Machine-learning estimates for real and hypothetical materials (not calculations)

1. interface of InGaP (93.75% In) with SiGe (43.75% Ge), (001) orientation, at the in-plane lattice constant of InP: ML-HSE06+SOC (remark: this method failed a lab check) electron barrier from the first layer into the second -0.3 eV
2. interface of In₀.₃₇₅Ga₀.₆₂₅As₀.₀₆₂₅Sb₀.₉₃₇₅ with In₀.₀₆₂₅Al₀.₉₃₇₅As₀.₅Sb₀.₅, (001) orientation, at the in-plane lattice constant of In₀.₁₂₅Al₀.₈₇₅Sb: ML-HSE06+SOC (remark: this method failed a lab check) electron barrier from the first layer into the second 0.4 eV
3. interface of In₀.₄₃₇₅Ga₀.₅₆₂₅As₀.₆₈₇₅P₀.₃₁₂₅ with GaAsSb (68.75% Sb), (001) orientation, at the in-plane lattice constant of GaAs: ML-HSE06+SOC (remark: this method failed a lab check) electron barrier from the first layer into the second 0.3 eV
4. interface of In₀.₃₁₂₅Ga₀.₆₈₇₅As₀.₇₅Sb₀.₂₅ with AlGaSb (37.5% Al), (001) orientation, at the in-plane lattice constant of GaSb: ML-HSE06+SOC (remark: this method failed a lab check) electron barrier from the first layer into the second 1.0 eV
5. In0.1875Al0.8125Sb/In0.125Ga0.875Sb on InP(001): ML-HSE06+SOC (remark: this method failed a lab check) electron barrier from the first layer into the second 0.0 eV
6. interface of SiGe (31.25% Ge) with SiGe (25% Ge), (001) orientation, at the in-plane lattice constant of GaAs: ML-HSE06+SOC (remark: this method failed a lab check) electron barrier from the first layer into the second -0.1 eV
7. In0.5Ga0.5P/In0.25Al0.75As0.375Sb0.625 on GaAs(001): ML-HSE06+SOC (remark: this method failed a lab check) electron barrier from the first layer into the second -0.1 eV
8. interface of AlAsSb (75% Sb) with AlAsSb (62.5% Sb), (110) orientation, at the in-plane lattice constant of InP: ML-HSE06+SOC (remark: this method failed a lab check) electron barrier from the first layer into the second 0.0 eV
9. interface of AlAsP (18.75% P) with AlAs₀.₆₂₅P₀.₂₅Sb₀.₁₂₅, (001) orientation, at the in-plane lattice constant of AlAs₀.₁₈₇₅P₀.₈₁₂₅: ML-HSE06+SOC (remark: this method failed a lab check) electron barrier from the first layer into the second -0.1 eV
10. Al0.6875Ga0.3125As/Al0.3125Ga0.6875As on InP(001): ML-HSE06+SOC (remark: this method failed a lab check) electron barrier from the first layer into the second -0.2 eV
11. interface of Si with SiGe (12.5% Ge), (001) orientation, at the in-plane lattice constant of Ge₀.₉Sn₀.₁: ML-HSE06+SOC (remark: this method failed a lab check) electron barrier from the first layer into the second 0.1 eV
12. interface of InAsSb (50% Sb) with InAlAs (62.5% In), (001) orientation, at the in-plane lattice constant of AlP: ML-HSE06+SOC (remark: this method failed a lab check) electron barrier from the first layer into the second 0.5 eV